{"formula": "In2ScFrCl6", "sg": "Cmmm, no. 65", "xc": "ML-r2SCAN+rVV10", "m_e* [m_e]": 3}
{"formula": "Ni2SrSb2", "sg": "I4/mmm, no. 139", "xc": "ML-r2SCAN, from the Fermi surface", "average unscreened plasma frequency [eV]": 4.5}
{"formula": "V3Bi2Cs3O12", "sg": "Cc, no. 9", "xc": "ML-G0W0 with spin-orbit coupling", "estimated band-gap energy [eV]": 5.0}
{"formula": "Al9Mo2", "sg": "P2_1/c, no. 14", "case": "neutral Al vacancy defect (Vac_Al), Al-rich", "xc": "ML-r2SCAN", "formation energy E_f [eV]": 1.8}